formula, symmetry, functional, R at the reflectance dip [%]
Mn₆NNi₂, "I4/mmm, tetragonal", ML-r2SCAN, 46.0
Rh₄SbSi₃, "Pm, monoclinic", ML-r2SCAN, 44.4
Bi₁₀Sc₂Si₃Sn₂Y₃, "Pnma, orthorhombic", ML-r2SCAN, 56.2
PdSb₂Sr, "P4/nmm, tetragonal", ML-r²SCAN+rVV10, 24.0